Neural-network predictions for materials that may not exist

Q: What does ML-r²SCAN give for Ga4 Mg2 Sm1 [Immm, no. 71]?
A: The formation energy is -0.44 eV per atom.

Q: What does ML-r2SCAN+rVV10 with HSE06 band edges give for Sn(100) on ZrO2(210) (polar orthorhombic hafnia structure)?
A: The electron barrier is 1.83 eV.

Q: What does ML-r2SCAN+rVV10 give for amorphous B32As17Se38S13 (remark: a learned potential made the glass)?
A: The density is 3.61 g/cm³.

Q: What does ML-r2SCAN+rVV10 give for the Si-terminated FeSi-type CoSi(111)/Ni(111) interface (remark: this method failed a lab check)?
A: The work of separation is 3.95 J/m².

Q: What does ML-r2SCAN+D4 give for As2 Sb2 Te3(10-14) [R-3m, no. 166]?
A: The surface energy is 0.28 J/m².

Task: estimate the ML-r2SCAN+rVV10 result for Im-3m Ta(110) on F-43m GaSb(110) (remark: this method failed a lab check).
Answer: work of separation 2.50 J/m²

Task: estimate the ML-r2SCAN+rVV10 with HSE06 band edges result for a Ba3In2O6(001)/InP(110) stack.
Answer: valence offset (film less substrate) -1.27 eV

Q: What does ML-r²SCAN give for Ge1 O3 Se3 Sr2 Ti1 [Pm, no. 6]?
A: The formation energy is -2.22 eV per atom.

Q: What does ML-r2SCANh give for distrontium silicate (Sr2SiO4) [Fddd, no. 70]?
A: The estimated band gap is 5.46 eV.

Q: What does ML-HSE give for Ra9Hg2Se9 [Cmcm]?
A: The electronic permittivity is 5.27.

Task: estimate the ML-r2SCAN+U result for F4 Fe1 Li1 Na1 [P222_1, no. 17].
Answer: estimated band gap 3.28 eV

Q: What does ML-r2SCAN+rVV10 with HSE06 band edges give for the Si3N4(10−10) (β-silicon nitride type)/Sn(100) interface?
A: The electron barrier is 3.48 eV.

Q: What does ML-r²SCAN give for BaMn2TlPoBr5 [P-1]?
A: The bulk modulus is 19.5 GPa.

Q: What does ML-RPBE give for the (114) surface of Sr2Rh5Cu5 [Pmmm]?
A: The adsorption energy of N by RPBE is -0.38 eV.

Q: What does ML-r²SCAN give for a dilute Nb solute in nickel (Ni)?
A: The heat of solution from its element is -0.56 eV.

Task: estimate the ML-r2SCAN+rVV10 result for amorphous Bi49W23Ta16Nb12 oxide (remark: a learned potential made the glass).
Answer: formation energy -2.14 eV/atom